At the ML-r²SCAN+rVV10 level, glassy SiN:H (68 at.% Si, 4 at.% N and 28 at.% H, mass density 2.044 g cm⁻³) (remark: a learned potential made the glass; the potential biases the coordination) shows a mean coordination of 3.9.
According to ML-r2SCAN, amorphous Ti79B16Y5 (remark: a learned potential made the glass) has a mean coordination of 11.7.
At the ML-r²SCAN+rVV10 level, glassy barium-tellurium-selenium (40 at.% Ba, 33 at.% Te and 27 at.% Se) (remark: a learned potential made the glass) shows a mean coordination of 4.6.
According to ML-r2SCAN, melt-quenched amorphous tungsten-tantalum-iridium (55 at.% W, 37 at.% Ta and 8 at.% Ir) (remark: a learned potential made the glass) has a mean coordination of 12.8.
At the ML-r²SCAN+rVV10 level, glassy tantalum-gallium-selenium (29 at.% Ta, 27 at.% Ga and 44 at.% Se) (remark: a learned potential made the glass) shows a mean coordination of 5.8.
According to ML-r2SCAN, melt-quenched amorphous iron-nickel-aluminum-silicon (60 at.% Fe, 22 at.% Ni, 9 at.% Al and 9 at.% Si) (remark: a learned potential made the glass) has a mean coordination of 12.5.
According to ML-r2SCAN, glassy cobalt-boron-phosphorus (14 at.% Co, 21 at.% B and 65 at.% P) (remark: a learned potential made the glass) has a mean coordination of 5.9.
At the ML-r2SCAN level, melt-quenched amorphous scandium-copper-boron (58 at.% Sc, 26 at.% Cu and 16 at.% B) (remark: a learned potential made the glass) shows a mean coordination of 11.7.
At the ML-r2SCAN level, melt-quenched amorphous cobalt-tantalum-boron (69 at.% Co, 6 at.% Ta and 25 at.% B) (remark: a learned potential made the glass) shows a mean coordination of 12.1.
According to ML-r²SCAN+rVV10, amorphous Ag48P49S3 (remark: a learned potential made the glass) has a mean coordination of 6.6.
At the ML-r²SCAN+rVV10 level, glassy molybdenum-silicon-oxygen (19 at.% Mo, 41 at.% Si and 40 at.% O, mass density 1.916 g cm⁻³) (remark: a learned potential made the glass; the potential biases the coordination) shows a mean coordination of 3.9.
At the ML-r²SCAN+rVV10 level, glassy yttrium-silicon-hydrogen (43 at.% Y, 29 at.% Si and 28 at.% H, mass density 3.156 g cm⁻³) (remark: a learned potential made the glass; the potential biases the coordination) shows a mean coordination of 5.9.
According to ML-r²SCAN+rVV10, glassy BN:H (71 at.% B, 22 at.% N and 7 at.% H, mass density 2.889 g cm⁻³) (remark: a learned potential made the glass; the potential biases the coordination) has a mean coordination of 5.0.
At the ML-r²SCAN+rVV10 level, glassy gallium-germanium-selenium (21 at.% Ga, 42 at.% Ge and 37 at.% Se) (remark: a learned potential made the glass) shows a mean coordination of 3.5.
According to ML-r2SCAN, melt-quenched amorphous titanium-zirconium-copper (71 at.% Ti, 22 at.% Zr and 7 at.% Cu) (remark: a learned potential made the glass) has a mean coordination of 12.1.
According to ML-r²SCAN+rVV10, glassy germanium-arsenic-antimony-tellurium (33 at.% Ge, 32 at.% As, 11 at.% Sb and 24 at.% Te) (remark: a learned potential made the glass) has a mean coordination of 3.1.
At the ML-r²SCAN+rVV10 level, glassy hafnium-silver-selenium (31 at.% Hf, 17 at.% Ag and 52 at.% Se) (remark: a learned potential made the glass) shows a mean coordination of 6.3.
According to ML-r²SCAN+rVV10, glassy titanium-antimony-selenium (32 at.% Ti, 21 at.% Sb and 47 at.% Se) (remark: a learned potential made the glass) has a mean coordination of 4.8.
According to ML-r²SCAN+rVV10, amorphous Zr97H3 at 2.196 g/cm³ (remark: a learned potential made the glass; the potential biases the coordination) has a mean coordination of 9.4.
According to ML-r²SCAN+rVV10, glassy antimony-tellurium-sulfur (63 at.% Sb, 15 at.% Te and 22 at.% S) (remark: a learned potential made the glass) has a mean coordination of 2.8.
At the ML-r²SCAN+rVV10 level, amorphous Na42Ge26Te32 (remark: a learned potential made the glass) shows a mean coordination of 4.8.
According to ML-r2SCAN, amorphous Ca60La29Zr11 (remark: a learned potential made the glass) has a mean coordination of 12.2.
At the ML-r²SCAN+rVV10 level, glassy gallium-antimony-phosphorus-selenium (4 at.% Ga, 4 at.% Sb, 4 at.% P and 88 at.% Se) (remark: a learned potential made the glass) shows a mean coordination of 2.2.
According to ML-r2SCAN, amorphous Co52La33B15 (remark: a learned potential made the glass) has a mean coordination of 10.8.